A fitted model's guesses for possibly hypothetical materials.

1. Sm/In₂AsP(110): ML-r2SCAN meta-GGA specific interface energy γ_i -3.62 J/m^2
2. Ca3HfTh2O9 (Pnma): ML-r²SCAN0 optical dielectric constant 3.57
3. rhombohedral In₄C₃(0001) slab (R3̄m): ML-r2SCAN meta-GGA valence band maximum below the vacuum level 3.87 eV
4. trigonal SrZnO₂(011̄2) slab (P3₁21): an ML model of the study of adsorption in HSE06+D4 (starting from r²SCAN's structures) H adsorption energy (HSE06+D4) -0.48 eV
5. beta-W, dilute limit of Bi doping: ML-r2SCAN meta-GGA solution energy relative to the elemental solute 3.85 eV
6. tetragonal Mg₄O₃Se(001) slab (I4̄2m): ML-r2SCAN meta-GGA valence band maximum below the vacuum level 5.68 eV
7. P4/mmm MnIr(112) on Pa3̄ MgTe₂(100): ML-r²SCAN+rVV10 with HSE06 band edges (remark: this method failed a lab check) Schottky barrier height for electrons 1.30 eV
8. triclinic Sr₆Bi₂O₁₁ (P1): ML-r2SCAN meta-GGA (remark: without LO-TO splitting) highest phonon wavenumber at q = 0 (without LO–TO splitting) 609 cm⁻¹
9. Fm3̄m LiCl(100)/Fm3̄m SrO(100) heterojunction, lattice match 2: ML-r²SCAN+rVV10 with HSE06 band edges VBM of the film relative to the substrate -1.87 eV
10. cubic AlIr₃B (Pm3̄m): ML-r²SCAN+rVV10 bulk elastic modulus 289 GPa
11. Fm3̄m Pd(100) on F4̄3m ScNiSb(110): ML-r²SCAN+rVV10 (remark: this method failed a lab check) interfacial work of separation 3.58 J/m^2
12. Hf3SiO2(AsO4)4 (Cm), neutral O vacancy, O-rich: ML-r2SCAN meta-GGA E_form 2.09 eV
13. Ca2PdO4 (Immm): ML-r²SCAN+U plasma frequency ω_p 1.15 eV
14. monoclinic InV₃O₉(100) slab (P2₁/m): ML-r2SCAN meta-GGA E_surf 0.46 J/m^2
15. PbTiO₃/Y₀.₅Bi₀.₅ScO₃ (substrate: PbHf₀.₂₅Ti₀.₇₅O₃(001)): an ML model of a dielectric-dependent hybrid+SOC (remark: this method failed a lab check) CBM of the second layer relative to the first layer 1.70 eV
16. Bi₂Se₃ monolayer in contact with Td-MoTe₂: ML-r²SCAN+rVV10 unrelaxed work of separation W_sep 0.26 J/m^2
17. LiInSi2O6 (C2/c): ML-r2SCAN meta-GGA (remark: without LO-TO splitting) highest phonon wavenumber at q = 0 (without LO–TO splitting) 1067 cm⁻¹
18. SnNbO3 (Fd-3m): ML-r2SCAN meta-GGA G 48.7 GPa
19. Mg3AsN (Ibca): ML-r2SCAN meta-GGA (remark: without LO-TO splitting) highest phonon wavenumber at q = 0 (without LO–TO splitting) 568 cm⁻¹
20. non-crystalline SiTaMgON (30.9 at.% Si, 2.8 at.% Ta, 1.4 at.% Mg, 54.5 at.% O and 10.4 at.% N): ML-HSE06 hybrid DFT (remark: a learned potential made the glass) predicted E_g (with band tails) 4.02 eV
21. TeO3 (P21/c), (111) surface: ML-RPBE RPBE adsorption energy of CO -0.91 eV
22. Ir2Si3S3 (R-3): ML-r²SCAN and r²SCAN+rVV10 static dielectric constant ε_0 14.5
23. TiTaW3Cd (P4/nmm): ML-r2SCAN meta-GGA plasma frequency ω_p 4.04 eV
24. tetragonal Ag₂MgSiS₄ (I4̄2m), neutral sulfur vacancy, sulfur chemical potential at its upper limit: ML-r2SCAN meta-GGA E_form 2.65 eV
25. monoclinic K₉Al₁₀Zn₃B₅O₃₀ (C2): ML-r2SCAN meta-GGA effective mass of electrons 0.53 m_e
26. orthorhombic YPd₃Al₄ (Pmma): ML-r2SCAN meta-GGA plasma frequency ω_p 4.33 eV
27. cubic PPdSb(100) slab (P2₁3): ML-r²SCAN+rVV10 E_surf 0.90 J/m^2
28. La₀.₅Bi₀.₅LuO₃/Ba₀.₅Ca₀.₅TiO₃ (substrate: LaScO₃(001)): an ML model of a dielectric-dependent hybrid+SOC (remark: this method failed a lab check) VBM of the first layer relative to the second layer 0.75 eV
29. a-HfO₂ covered by Ta₃Cr: ML-r2SCAN meta-GGA (remark: a learned potential made the glass) unrelaxed work of separation 3.30 J/m^2
30. orthorhombic Gd₂CoSn₆ (Cmmm): ML-r2SCAN meta-GGA bulk elastic modulus 68 GPa
31. Ba2PdZnAg6 (C2/m): ML-r2SCAN meta-GGA G 15.4 GPa
32. Fm3̄m CaO(100)/Pmc2₁ AlGaN₂(100) [wurtzite (11-20)] heterojunction, lattice match 2: ML-r²SCAN+rVV10 with HSE06 band edges VBM of the film relative to the substrate -1.21 eV